Estimated by a model fitted to DFT

estimated r2SCAN+rVV10 run on Zr(0001)/C-terminated antiperovskite-type Ti3AlC(001) interface (remark: this method has passed no lab check, and failed one on pairs that react) finished: W_sep = 3.8 J/m²